Estimated by a model fitted to DFT

According to ML-HSE06, a nearest-neighbor pair of a Ta atom occupying a Ti site and a Mg atom occupying a Ti site in anatase TiO2 has a binding energy (positive if they attract) (Mg_Ti(-2) + Ta_Ti(+1) → Mg_Ti–Ta_Ti(-1)) of 0.2 eV.
At the ML-predicted HSE06 level, a single Ta atom replacing Hf as a nearest neighbour of W substituting for Zr in HfZrO4 (Pc) (an ordered alloy) shows a pair binding energy at total charge +1 of 0.19 eV.
According to surrogate HSE06, a nearest-neighbor pair of an iron interstitial and magnesium at a zirconium site in monoclinic ZrO2 has a binding energy (positive if they attract) (Mg_Zr(-2) + Fe_i(+1) → Mg_Zr–Fe_i(-1)) of 1.05 eV.
According to estimated HSE06, Sr on Al's site next to Zr on Al's site in wurtzite AlN has a binding energy (positive if they attract) (Fermi level at mid-gap) of 0.65 eV.
At the surrogate HSE06 level, the 1NN complex of a vacancy left by a missing Si atom with a single Na atom replacing Si in orthorhombic Si2N2O shows a binding energy with pair and constituents neutral of 3.73 eV.
At the ML-HSE06 level, Lu on Si's site next to interstitial Cl in diamond cubic Si shows a neutral-state association energy of 1.67 eV.
According to ML-HSE06, a complex of substitutional Mo on the Ga sublattice and a Mo atom occupying a Ga site in monoclinic Ga2O3 has a binding energy when E_F lies at mid-gap of -0.3 eV.
According to estimated HSE06, a nearest-neighbor pair of interstitial lithium and tantalum on the molybdenum site in molybdenite (MoS2) (P63/mmc) has a binding energy (positive if they attract) (between neutral defects) of 1.81 eV.
According to ML-predicted HSE06, interstitial Na adjacent to interstitial Li in zinc-blende InP (F-43m) has a binding energy of the complex formed via Li_i(+1) + Na_i(+1) → Li_i–Na_i(+2) of -0.27 eV.
At the ML-estimated HSE06 level, Al replacing a C atom next to a Cu atom at an interstitial site in 4H-SiC (P63mc) shows a binding energy of the complex formed via Al_C(+1) + Cu_i(+1) → Al_C–Cu_i(+2) of 0.37 eV.
At the estimated HSE06 level, Fe in an interstitial position adjacent to vanadium in an interstitial position in diamond (C) shows an E_bind ((Fe_i-vanadium_i)^{+3} from Fe_i^{+1} + vanadium_i^{+2}, positive means attraction) of -0.75 eV.
At the estimated HSE06 level, the V_B-Li_i complex in h-BN (P63/mmc) shows a binding energy with pair and constituents neutral of 6.2 eV.
According to ML-estimated HSE06, the Ca_In-Co_i complex in bixbyite In2O3 (Ia-3) has a binding energy, neutral complex from neutral partners of 2.68 eV.
At the ML-HSE06 level, the 1NN complex of As substituting for Mg with a single Sc atom replacing Mg in MgO (Fm-3m) shows a binding energy for all-neutral constituents of 2.25 eV.
At the estimated HSE06 level, a complex of substitutional copper on the gallium sublattice and a missing gallium atom in zinc-blende GaSb shows a binding energy for E_F pinned at mid-gap of -0.08 eV.
According to surrogate HSE06, N replacing a Ga atom paired with interstitial F in wurtzite GaN (P63mc) has a binding energy of the pair in charge state 0 of 1.82 eV.
At the ML-estimated HSE06 level, Cl on the Se site next to Sc at a W site in 2H-WSe2 (P63/mmc) shows a binding energy (positive if they attract) (Cl_Se(+1) + Sc_W(-2) → Cl_Se–Sc_W(-1)) of 1.54 eV.
According to estimated HSE06, a complex of substitutional P on the O site and F occupying one O site at nearest-neighbour separation in zincite (ZnO) has a binding energy evaluated at the valence band's top of -0.87 eV.
At the ML-estimated HSE06 level, a F atom occupying an O site paired with a Sn_Al substitution in alpha-Al2O3 (R-3c) shows an energy lowering upon pairing, F_O(+1) + Sn_Al(+1) → F_O–Sn_Al(+2) of -0.59 eV.
At the ML-estimated HSE06 level, a complex of manganese in place of one hafnium atom and a hafnium vacancy in monoclinic HfO2 shows an association energy for Mn_Hf(+1) + v_Hf(0) → Mn_Hf–v_Hf(+1) of 0.57 eV.
According to estimated HSE06, a nearest-neighbor pair of a S_O substitution and C substituting for O in quartz-type GeO2 has a defect-pair binding energy for C_O(+2) + S_O(+2) → C_O–S_O(+4) of 0.09 eV.
At the ML-estimated HSE06 level, a complex of substitutional Bi on the Ge site and an interstitial N atom at nearest-neighbour separation in SiGe, ordered as zinc blende (the real alloy is random) shows an energy released by the reaction Bi_Ge(+1) + N_i(0) → Bi_Ge–N_i(+1) of 0.22 eV.
At the estimated HSE06 level, the As_Ga-Ta_Ga pair in zinc-blende GaAs (F-43m) shows a charge-conserving binding energy for As_Ga(+1) + Ta_Ga(+2) → As_Ga–Ta_Ga(+3) of -0.46 eV.
According to estimated HSE06, one K atom in an interstitial position directly beside P at a site normally held by Si in α-quartz SiO2 has a complex binding energy with E_F at the valence band's top of -1.16 eV.